Read every value below as a machine-learned estimate of what the stated method would give, not as a calculation or measurement. Some random noise has been added.

Surrogate r2SCAN puts the interfacial dopant segregation energy for the YGa2/Si(111) heterointerface hosting the P_Si substitutional defect (remark: an idealized interface) at about -0.5 eV.
What does surrogate HSE06 give for the association energy (energy released on pairing, with all species neutral) of the S-on-As substitution and the Ti-on-Ga substitution in adjacent positions in the In0.5Ga0.5As, with In and Ga in alternate (001) planes (the real alloy is mostly random) lattice? 0.7 eV.
For the segregation energy per dopant atom of the Y5Ge3/Si(001) heterointerface hosting the Al-on-Si substitution (remark: an idealized interface), surrogate r2SCAN yields about -1.7 eV.
With the surrogate HSE06 functional, the binding energy (neutral pair relative to its separate neutral parts, positive if bound) for a single Ni atom replacing Mg as a nearest neighbour of Te substituting for O in MgO works out to 1.1 eV.
Method: surrogate r2SCAN; property: interface segregation energy (referenced to the dopant inside the semiconductor, negative if the best interface site attracts it); structure: the Sn-on-Si substitution in the interfacial region of TaGe2/Si(001) (remark: an idealized interface); value: -0.3 eV.
The predicted interfacial segregation energy for one Sc atom in an interstitial position where Al meets SiGe(001) (remark: an idealized interface), using surrogate r2SCAN, is -2.7 eV.
For a system consisting of an empty O lattice site and the Y_N substitutional defect in adjacent positions in the Si2N2O lattice, the surrogate HSE06 pair dissociation energy (energy needed to split the neutral pair into isolated neutral defects) is about 3.2 eV.
Evaluating the trap binding energy (last interstitial only, all species neutral, positive if trapped) for S at an interstitial site held at a complex of one vacancy and two Ga on adjoining lattice sites in silicon with surrogate HSE06 gives about 5.63 eV.
Next is an interface between amorphous Ti0.6Zn0.4O1.6 and SiGe(001) containing N at a site normally held by Si (remark: an idealized interface; a learned potential made the glass), where surrogate r2SCAN puts the dopant segregation energy (positive if the dopant prefers the semiconductor interior to every interface site) at -1.7 eV.
At the surrogate HSE06 level, the incremental interstitial binding energy for the complex formed when an extra O atom between lattice sites joins the vacancy-centred P4V cluster in germanium (remark: all defects neutral) is 1.59 eV.
